Surrogate-model predictions

1. monoclinic HfO2 (P21/c), Y_Hf-Li_i pair: ML-predicted HSE06 binding energy (positive if they attract) (between neutral defects) 5.28 eV